# Estimates from a network trained on simulations for known or invented materials (not simulated directly)

ML-r²SCAN+U run on Sr6S5O15 in P1 finished: C66 = 25 GPa
ML-r²SCAN run on CaMg2(PO4)2 in P-1 finished: C66 = 48 GPa
ML-r²SCAN run on Sr3Ag2W4 in C2/m finished: C66 = 26 GPa
ML-r²SCAN+rVV10 run on C10H7N3O5Cd in Cc finished: C66 = 12 GPa
ML-r²SCAN run on Pd5InSe in P4/mmm finished: C66 = 58 GPa
ML-r²SCAN run on Sr2AuAl3 in Fmmm finished: C66 = 26 GPa
ML-r²SCAN+rVV10 run on Sn3La6As2Te in C2/m finished: C66 = 23 GPa
ML-r²SCAN run on strontium pyrotantalate in Cmc2_1 finished: C66 = 72 GPa
ML-r²SCAN+rVV10 run on C20H20ZnTa2S8 in P-1 finished: C66 = 8 GPa
ML-r²SCAN+rVV10 run on Sb6Os3O2 in I4/mmm finished: C66 = 109 GPa
ML-r²SCAN run on Hf2Ni2Cu2InAl in P-4m2 finished: C66 = 42 GPa
ML-r²SCAN run on CuNiLu in Pmma finished: C66 = 42 GPa
ML-r²SCAN+U run on CaAl2MoO6 in P-1 finished: C66 = 95 GPa
ML-r²SCAN run on CuAg2Y3 in P4/mmm finished: C66 = 34 GPa
ML-r²SCAN run on WHoO4Cl in C2/m finished: C66 = 8 GPa
ML-r²SCAN run on AgPt3Ti2 in P4/mmm finished: C66 = 48 GPa